Compound, Space group, Case, Functional, Remark, Result
film of TaV on amorphous HfO2, -, -, ML-DFT-r2SCAN, a learned potential made the glass, unrelaxed work of separation 3.52 J/m^2
Mg2Zn3SeS4, No. 119, Sb_S, ML-r2SCAN with HSE06 band edges, further charges may be stable, (0/-1) level relative to the valence band maximum 1.80 eV
YSb3Se6, No. 31, "(120)-oriented surface, from the bulk band edges", ML-r2SCAN+rVV10, -, valence band maximum below the vacuum level 5.44 eV
Y2PtIr4Ge3, No. 115, "neutral V_Y, Y-rich", ML-DFT-r2SCAN, -, formation energy 4.64 eV
"amorphous indium-arsenic-selenium (48 at.% In, 8 at.% As and 44 at.% Se)", -, -, ML-r2SCAN+rVV10, a learned potential made the glass, gravimetric density 5.92 g/cc
KP7, No. 57, -, ML-r2SCAN and r2SCAN+rVV10, -, ε(0) 8.6
Ca2Ag5Bi2Pd7, No. 59, -, ML-DFT-r2SCAN, -, predicted bandgap energy 0.00 eV
Sr4SbNTe, No. 63, -, ML-r2SCAN+rVV10, -, hole effective mass m_h* 0.52 mₑ
ScMg2In, Fm-3m, -, ML-DFT-r2SCAN, -, electron-phonon resistivity at 300 K 16.1 micro-ohm cm
Sc5In2O2, No. 74, (121)-oriented surface, ML-DFT-r2SCAN, -, work function φ 3.54 eV
CaPtO3, No. 62, -, ML-DFT-r2SCAN, -, E_f -1.75 eV/atom
rock-salt TmN(100)/cubic BP(110) interface, -, -, ML-r2SCAN+rVV10 with HSE06 band edges, 4f levels left out, valence band discontinuity ΔE_v (positive if higher in TmN) 0.88 eV
RhSn2/BP(001), -, -, ML-DFT-r2SCAN, -, interfacial energy 1.07 J/m^2
amorphous Mn64B36, -, -, ML-DFT-r2SCAN, a learned potential made the glass, gravimetric density 6.12 g/cc
amorphous In29Hf7.3Sn1.9O61.8, -, -, ML-r2SCAN+rVV10, a learned potential made the glass, formation energy per atom (E_form) -2.19 eV/atom
AgAlSe2 (silver aluminium selenide), No. 122, Br_Se, ML-DFT-HSE06, further charges may be stable, (+1/0) level relative to the valence band maximum 2.30 eV
K2TeBr2Cl4, No. 87, -, ML-r2SCAN+rVV10, -, compression modulus 16.5 GPa
Mo3F8, No. 14, at 300 K, ML-r2SCAN+rVV10, -, lattice thermal conductivity κ_l in the absence of isotopic disorder 4.1 W/(m·K)
single-layer BiOBr in contact with WSi2(110), -, -, ML-r2SCAN+rVV10, -, unrelaxed work of separation W_sep 0.51 J/m^2
"amorphous germanium-antimony-selenium-sulfur (11 at.% Ge, 8 at.% Sb, 63 at.% Se and 18 at.% S)", -, -, ML-r2SCAN+rVV10, a learned potential made the glass, modulus of elasticity 13.4 GPa
Rb2Ag2ZrS4, C222, "interstitial S, in the growth that favours it most", ML-r2SCAN with HSE06 band edges, further charges may be stable, defect formation energy at mid-gap 0.90 eV
single-layer SnS in contact with Ru(0001), -, -, ML-r2SCAN+rVV10 with HSE06 band edges, this method failed a lab check, Schottky barrier height for electrons 0.82 eV
SiC(110) [F-43m] covered by α-Pt2Si(112), -, -, ML-r2SCAN+rVV10, this method failed a lab check, work of interfacial separation 3.01 J/m^2
MgPt2Ge2, No. 129, (112)-oriented surface, ML-r2SCAN+rVV10, -, work function φ 4.56 eV